{"formula": "iridium monosilicide (011)/palladium(001) interface", "xc": "ML-r2SCAN+rVV10", "remark": "this method failed a lab check", "work of separation W_sep [J/m²]": 3.9}
{"formula": "Ba3Rh2O7", "sg": "I4/mmm", "case": "neutral Ba vacancy, Ba-rich", "xc": "ML-DFT (r2SCAN)", "formation energy [eV]": 7.1}